Output of a DFT surrogate.

formula, symmetry, theory, ε_2^inter(0.5 eV)
Ca2YSi7Pd10Au, No. 121, ML-r²SCAN, 77
CuAu4Ga, No. 47, ML-r²SCAN, 83
MgNiPt4Zn4, No. 83, ML-r²SCAN, 52
Ag7Ga2, No. 162, ML-r²SCAN, 81
CaW4O12, No. 229, ML-r2SCAN+U, 3.57
Pt3GaSi5, Pmn21, ML-r²SCAN, 38.7
Si2Pd3Rh7W2, C2/m, ML-r²SCAN, 87
LaScCuGe2, No. 119, ML-r²SCAN, 24.5
SmRu9Si4, No. 140, ML-r²SCAN, 99
Sr6Cu2Sn4Pt3, No. 63, ML-r²SCAN, 31.0
Al42Ga6FeCu7Au16, No. 160, ML-r²SCAN, 90
Y2Mg6Al4Ni4Pt, P1, ML-r²SCAN, 99
HfPdZn2In, No. 38, ML-r²SCAN, 40.4
V12AuGe3, No. 47, ML-r²SCAN, 93
ZrV2Zn2, No. 139, ML-r²SCAN, 46
CaInFeBIr6, No. 38, ML-r²SCAN, 77
Sc2MnFe, P4/mmm, ML-r²SCAN, 39.8
Sc2AuIn, No. 123, ML-r²SCAN, 32.2
Ni2RhPt, No. 119, ML-r²SCAN, 112
In3Cu4GeRh16, No. 13, ML-r²SCAN, 151
CoBiAs, No. 14, ML-r²SCAN, 19.3
Ti4ZrAu3, No. 123, ML-r²SCAN, 77
Ca2MnIr2, No. 2, ML-r²SCAN, 42.2
LaCo2InP, I4mm, ML-r²SCAN, 41.3
Ca2SiAg9Ir2W, P4mm, ML-r²SCAN, 60
WFe2Sn, No. 59, ML-r²SCAN, 52
MgNiAl2, No. 123, ML-r²SCAN, 35.1
Y3Cu14Sn4Pd3, No. 62, ML-r²SCAN, 96
Ca2Ag2BiAs, No. 187, ML-r2SCAN+rVV10, 5.5
Sm7Sc4Ni15B14C9, No. 21, ML-r²SCAN, 42.7
In4Sn2Bi2Pd43Pt, No. 8, ML-r²SCAN, 112
ErHfSe3, C2/m, ML-r²SCAN, 3.94